Estimated by a model fitted to DFT

At the ML-r2SCAN+rVV10 level, corundum-type Mg$_{4}$Nb$_{2}$O$_{9}$(0001) on top of rhombohedral RbLaSe$_{2}$(0001) shows a work of separation (WoS) of 0.65 J/m^2.